Neural-network predictions for materials that may not exist (not calculations):

Calculations on Ga₄Au₃NiY₂ (space group P-4m2) with ML-r2SCAN meta-GGA yield a ΔHf of -0.65 eV per atom.